These calculated values have been blurred a little, so none is exact.

The short answer is that the approximate HSE binding energy (positive if they attract) (between neutral defects) for a tungsten vacancy defect adjacent to a niobium dopant on a tungsten site in 2H-tungsten(IV) selenide is about 0.87 eV.
Note on monolayer CaFI stacked on monolayer MoS2: electron barrier from the lower sheet into the upper with approximate r²SCAN+rVV10 with HSE06 band edges is 1.81 eV.
When a Sb2Se3(101)/BaCu4S3(011) junction is treated with approximate r²SCAN+rVV10 with HSE06 band edges, the conduction offset (film less substrate) is 0.10 eV.
As for Im-3 IrP3(100) on P4/nmm SrTiN2(001), the conduction offset (film less substrate) with approximate r²SCAN+rVV10 with HSE06 band edges comes out at 0.6 eV.
The entry for F in hcp Co at 550 K records the approximate r²SCAN segregation energy at the deepest site as -0.7 eV.
For an oxygen self-interstitial adjacent to a carbon dopant on a silicon site in quartz (silicon(IV) oxide) (P3_221, trigonal), the metastable transition level below conduction band (0/-1) expected from approximate HSE is 2.7 eV.
Next is Si on Ge's site next to a vacancy of Ge in rutile GeO2 (P42/mnm) (remark: Si_Ge–v_Ge can rearrange into a lower defect), where approximate r²SCAN puts the metastable transition level above valence band (-1/-2) at 0.2 eV.
With the approximate r²SCAN functional, the segregation energy (from the interior of Ge) for Ge on (001)-oriented Si0.25Ge0.75 with Pb occupying Ge or Si lattice sites at the interface (1.59×10¹⁴ per cm²) (remark: the alloy is an ordered stand-in) works out to about 0.0 eV.
Evaluating the binding energy (positive if they attract) (between neutral defects) for a tungsten dopant on a hafnium site adjacent to a silicon dopant on a hafnium site in ordered Hf0.5Zr0.5O2 (Pc, monoclinic, an ordered alloy) with approximate HSE gives about 0.4 eV.
Estimated binding energy (positive if they attract) (F_O(+1) + S_O(+4) → F_O–S_O(+5)) for F on O's site next to S on O's site in β-Ga2O3 (C2/m) (remark: the host may rearrange around F_O–S_O(+5); F_O–S_O(+5) may not be converged; S_O(+4) may not be converged; the host may rearrange around S_O(+4)) (approximate r²SCAN): about -1.1 eV.
Result for tin substituted for aluminum or indium at the interface between In0.5Al0.5As and the InP(001) substrate (1.43×10¹⁴ per cm²), approximate r²SCAN level, partition energy (inside In0.5Al0.5As less inside InP): 0.0 eV.
